| Compound | Theory | Interface energy [J/m²] |
|---|---|---|
| Y2In on GaN(000-1) | ML-DFT (r2SCAN) | -0.28 |
| TiPt3 on O-terminated diamond(110) | ML-DFT (r2SCAN) | -0.04 |
| film of NiSi2 on O-terminated diamond (110) | ML-DFT (r2SCAN) | -2.71 |
| film of ZrNi on GaSb (001) | ML-DFT (r2SCAN) | 0.18 |
| film of Pt3Si on GaSb (001) | ML-DFT (r2SCAN) | 0.08 |
| film of Ti3Pt on ZnSe (110) | ML-DFT (r2SCAN) | 0.18 |
| film of LaTe on AlN (000-1) | ML-DFT (r2SCAN) | 1.77 |
| film of YGa on In2AsP (110) | ML-DFT (r2SCAN) | -0.97 |
| film of TaN on CdS (000-1) | ML-DFT (r2SCAN) | -1.14 |
| film of Cr on AlGaAs2 (110) | ML-DFT (r2SCAN) | 1.71 |
| film of Ti2Pd on Ge (110) | ML-DFT (r2SCAN) | 0.17 |
| film of Zr3Cu4Si2 on AlN (10-10) | ML-DFT (r2SCAN) | 1.83 |
| Cu2Sb on diamond(001) | ML-DFT (r2SCAN) | 4.26 |
| film of IrSi on AlP (110) | ML-DFT (r2SCAN) | 1.36 |
| film of Dy on AlSb (110) | ML-DFT (r2SCAN) | -1.75 |
| film of TaNi2 on 6H-SiC (000-1) | ML-DFT (r2SCAN) | 1.64 |
| film of LuB2 on 4H-SiC (0001) | ML-DFT (r2SCAN) | 1.18 |
| film of TiPt8 on β-Ga2O3 (001) | ML-DFT (r2SCAN) | 1.27 |
| film of AuCu on Ge (001) | ML-DFT (r2SCAN) | 0.71 |
| Rh2Si on GaN(0001) | ML-DFT (r2SCAN) | 1.77 |
| film of Nb3Ga2 on ZnO (10-10) | ML-DFT (r2SCAN) | 1.05 |
| film of MoB on AlGaN2 (10-10) | ML-DFT (r2SCAN) | 2.55 |
| La2Ni3 on InAlP2(001) | ML-DFT (r2SCAN) | -1.98 |
| Ho on 6H-SiC(0001) | ML-DFT (r2SCAN) | 0.69 |
| film of ZrNi2Si2 on Si (110), with Sr segregated at the interface | ML-DFT (r2SCAN) | 0.97 |
| Ti2Cu3 on ZnO(0001) | ML-DFT (r2SCAN) | -2.84 |
| film of YC2 on Ga2AsP (001) | ML-DFT (r2SCAN) | -0.24 |
| film of TiC on 3C-SiC (110) | ML-DFT (r2SCAN) | 2.25 |
| Hf2Si on β-Ga2O3(001) | ML-DFT (r2SCAN) | -2.60 |
| film of Nb3Au2 on In2AsP (110) | ML-DFT (r2SCAN) | 0.34 |
| film of Be5Au on CdZnTe2 (001) | ML-DFT (r2SCAN) | 0.91 |
| film of W2B on ZnTe (110) | ML-DFT (r2SCAN) | 2.19 |